These calculated values have been blurred a little, so none is exact.

Going by approximate r2SCAN meta-GGA, the diffusion activation energy for diffusion of Ag-site Al via Ag vacancies in fcc silver (#225) should be about 1.4 eV.
The approximate r2SCAN meta-GGA value of the diffusion activation energy for diffusion of Ti-site Au via Ti vacancies in hcp titanium (#194) is 3.6 eV.
In the approximate r2SCAN meta-GGA description of diffusion of Ru-site Ge via Ru vacancies in hcp ruthenium (#194), the diffusion activation energy is 4.3 eV.
The approximate r2SCAN meta-GGA data give the diffusion activation energy for diffusion of Pt-site Co via Pt vacancies in fcc platinum (#225) (remark: In r2SCAN the guest polarises the host, so that the supercell has 24 Bohr magnetons at the lowest form, and 20 at the saddle; The program warned of saddle_point at the lowest form or on the highest hop, so an electronic state may not be the lowest) as 1.4 eV.
We consider diffusion of Pt-site Ru via Pt vacancies in fcc platinum (#225) (remark: The final single points moved r2SCAN's barrier by -0.27 eV, so it depends on the k-points, or on which electronic state a run finds), for which the approximate r2SCAN meta-GGA diffusion activation energy is about 2.35 eV.
Our approximate r2SCAN meta-GGA estimate of the diffusion activation energy for Zn migration by the vacancy mechanism in Cu (Fm-3m, fcc, on Cu's site, paired with a vacancy of Cu) is 1.51 eV.
We consider Pd migration by the vacancy mechanism in Ag (Fm-3m, fcc, on Ag's site, paired with a vacancy of Ag), for which the approximate r2SCAN meta-GGA diffusion activation energy is about 1.93 eV.
The approximate r2SCAN meta-GGA data give the diffusion activation energy for diffusion of Ru-site W via Ru vacancies in hcp ruthenium (#194) as about 5.31 eV.
Approximate r2SCAN meta-GGA predicts the diffusion activation energy for diffusion of Rh-site In via Rh vacancies in fcc rhodium (#225) to be 3.8 eV.
As for In migration by the vacancy mechanism in Ag (Fm-3m, fcc, on Ag's site, paired with a vacancy of Ag), the diffusion activation energy with approximate r2SCAN meta-GGA comes out at 1.51 eV.
System: diffusion of Au-site Ag via Au vacancies in fcc gold (#225); functional: approximate r2SCAN meta-GGA; diffusion activation energy: 0.58 eV.
Note on diffusion of Ru-site Pd via Ru vacancies in hcp ruthenium (#194): diffusion activation energy with approximate r2SCAN meta-GGA is 5.03 eV.
Modelling diffusion of Ti-site Si via Ti vacancies in hcp titanium (#194) with approximate r2SCAN meta-GGA, one finds that the diffusion activation energy is about 3.66 eV.
Based on approximate r2SCAN meta-GGA, the diffusion activation energy for diffusion of Ti-site Ge via Ti vacancies in hcp titanium (#194) is estimated at 3.48 eV.
With the approximate r2SCAN meta-GGA functional, the diffusion activation energy for diffusion of Pt-site Mo via Pt vacancies in fcc platinum (#225) works out to about 2.9 eV.
In this work, the diffusion activation energy for diffusion of Ni-site Zr via Ni vacancies in fcc nickel (#225) at the approximate r2SCAN meta-GGA level is 2.7 eV.
The approximate r2SCAN meta-GGA prediction for the diffusion activation energy of diffusion of Ru-site Mo via Ru vacancies in hcp ruthenium (#194) is 5.1 eV.
